Calculated results with some random noise added

{"formula": "hexagonal lanthana", "sg": "P3̄m1", "case": "Al-Zr pair (AlLa–ZrLa)", "xc": "approximate HSE06 hybrid DFT", "transition level above valence band (+1/-1) [eV]": 4.93}
{"formula": "fluorite calcium fluoride", "case": "Na-Na pair (NaCa–NaCa)", "xc": "approximate HSE06 hybrid DFT", "transition level above valence band (+1/0) [eV]": 0.26}
{"formula": "HZO", "sg": "Pc", "case": "La-La pair (LaHf–LaZr), ordered alloy", "xc": "approximate HSE06 hybrid DFT", "transition level above valence band (0/-2) [eV]": 1.37}
{"formula": "rutile stannic oxide", "case": "Ga-Zn pair (GaSn–ZnSn)", "xc": "approximate HSE06 hybrid DFT", "remark": "the host may rearrange around Ga_Sn–Zn_Sn(0); the host may rearrange around Ga_Sn–Zn_Sn(-1)", "transition level above valence band (0/-1) [eV]": 1.42}
{"formula": "theta-aluminum oxide", "case": "Si-Si pair (SiAl–SiAl)", "xc": "approximate HSE06 hybrid DFT", "binding energy (positive if they attract) (Si_Al(-1) + Si_Al(+1) → Si_Al–Si_Al(0)) [eV]": 1.31}
{"formula": "diamond cubic silicon", "sg": "Fd3̄m", "case": "C-N pair (CSi–NSi)", "xc": "approximate HSE06 hybrid DFT", "transition level above valence band (0/-1) [eV]": 0.73}
{"formula": "IGZO", "sg": "P2/m", "case": "Mg-vacancy pair (MgZn–VIn), ordered alloy", "xc": "approximate HSE06 hybrid DFT", "remark": "the host may rearrange around Mg_Zn–v_In(0); Mg_Zn–v_In can rearrange into a lower defect; the host may rearrange around v_In(0)", "binding energy (positive if they attract) (between neutral defects) [eV]": 0.14}
{"formula": "4H-silicon carbide", "case": "Al-H pair (Al_Si–Hᵢ)", "xc": "approximate HSE06 hybrid DFT", "binding energy (positive if they attract) (between neutral defects) [eV]": 3.43}